Calculated results with some random noise added

compound & space group & case & functional & remark & result \\
\hline
ferroelectric orthorhombic HfO2 & - & carbon–carbon defect pair (C_O–C_O) & approximate HSE06 & a level of C_O–C_O may be missing & complex binding energy for (C_O–C_O)^- formed from C_O^- + C_O^0 (isolated defects minus complex) 4.12 eV \\
alpha-Al2O3 & - & vacancy–fluorine defect pair (V_Al–F_O) & approximate HSE06 & F_O–v_Al(+3) can rearrange into a lower defect; the host may rearrange around F_O–v_Al(+3); v_Al(+2) can rearrange into a lower defect; the host may rearrange around v_Al(+2); v_Al can rearrange into a lower defect & complex binding energy for (F_O–V_Al)^3+ formed from F_O^+ + V_Al^2+ (isolated defects minus complex) 0.39 eV \\
wurtzite GaN & P63mc & As on N's site next to a vacancy of N & approximate HSE06 & - & complex binding energy for (As_N–V_N)^- formed from As_N^0 + V_N^- (isolated defects minus complex) 1.34 eV \\